Surrogate-model predictions

HfO2 in Pca21, P migration by the vacancy mechanism, polar orthorhombic, on O's site, paired with a vacancy of O, charge -1 by ML-predicted HSE06 → migration barrier 2.97 eV
GaN, Sc–N complex (Sc_{Ga}–Nᵢ) by ML-predicted HSE06 (remark: shallow levels aren't counted) → (1-/0) acceptor level above the valence band 2.44 eV
Si, Al–vacancy complex (Al_{Si}–V_{Si}) by surrogate HSE06 → association energy (> 0 is attractive) for (Al_{Si}–V_{Si})⁰ formed from Al_{Si}¹⁻ + V_{Si}¹⁺ 1.61 eV
hexagonal SiC in P6₃mc, no. 186, diffusion of the Cu_{C}-V_{C} complex, 4H, doubly negative by surrogate r2SCAN → migration barrier 3.92 eV
theta-Al₂O₃ in C2/m, no. 12, Ag–P complex (Ag_{Al}–P_{Al}) by ML-estimated HSE06 → association energy (> 0 is attractive) for (Ag_{Al}–P_{Al})⁰ formed from Ag_{Al}²⁻ + P_{Al}²⁺ 2.29 eV
monoclinic ZrO₂ in P2₁/c, no. 14, Zr–Li complex (Zr_{O}–Liᵢ) by surrogate HSE06 (remark: shallow levels aren't counted) → (1-/0) acceptor level above the valence band 4.64 eV
beta-Si3N4 in P63/m, vacancy of N next to interstitial Na by ML-estimated HSE06 (remark: shallow levels aren't counted) → (2-/1-) double acceptor level below the conduction band 0.96 eV